ML estimates:

With ML-r2SCAN+rVV10, we obtain for Rh(001) on TiSi2(111) (C49 structure) (remark: this method failed a lab check) a work of separation (WoS) of 5.0 J m⁻². Calculations on K<sub>2</sub>SbCl<sub>3</sub>F<sub>2</sub> (space group #156) with ML-r2SCAN+D4 yield a shear modulus μ of 9 GPa. Calculations on SnSeO<sub>3</sub> (space group #2) with ML-HSE06, on the structure from r2SCAN+rVV10 yield a high-frequency dielectric constant (HSE06) of 4.0. With ML-DD-RSH-CAM, we obtain for Mg on Si's site in NaSi (space group C2/c) (remark: further charges may be stable) a (0/-) thermodynamic transition level above the valence band edge of 1.2 eV. Calculations on Y<sub>3</sub>As<sub>2</sub>Ge (space group #164) with ML-r2SCAN+rVV10 yield a bare plasma frequency ω<sub>pl</sub> of 3.4 eV. Calculations on RbAgO (100) on CsICl<sub>2</sub> (10-11) with ML-r2SCAN+rVV10 with HSE06 band edges yield a barrier height for holes going from RbAgO to CsICl<sub>2</sub> of 1.5 eV. Calculations on Ba<sub>16</sub>Ga<sub>7</sub>P<sub>7</sub>RhAu<sub>7</sub> (space group #11) with ML-r2SCAN+rVV10 yield a shear modulus μ of 19 GPa. With ML-hybrid DFT (HSE06), we obtain for Ca<sub>3</sub>GaAs<sub>3</sub>(103) (space group #62) (from the bulk band edges) an ionisation energy of 3.4 eV. With ML-DFT (r2SCAN), we obtain for Os3Al2Si (space group Immm) a bulk modulus B of 271 GPa. Calculations on SnInAsTe (space group #29) with ML-hybrid DFT (HSE06) yield an estimated band-gap energy of 0.8 eV. Calculations on amorphous Hf0.8Y0.2O1.9 on SiGe3 with ML-r2SCAN with hybrid band edges (remark: a learned potential made the glass; this method failed a lab check) yield a conduction-edge offset (Hf<sub>0.8</sub>Y<sub>0.2</sub>O<sub>1.9</sub> relative to SiGe<sub>3</sub>) of 2.4 eV. Calculations on a C<sub>O</sub> center in ThAgPO (space group #166) (at the chemical potential limit most favorable to the defect) with ML-r2SCAN with HSE06 band edges (remark: further charges may be stable) yield a defect formation energy E^f for a mid-gap Fermi level of 3.9 eV.